Approximate values from a learned model (not simulated directly):

| compound | symmetry | theory | isotope-pure κph at T = 300 K, averaged over directions (BTE, r2SCAN) [W m⁻¹ K⁻¹] |
|---|---|---|---|
| tetragonal BeMnSe2 | P-4m2 | ML-r2SCAN meta-GGA | 23.7 |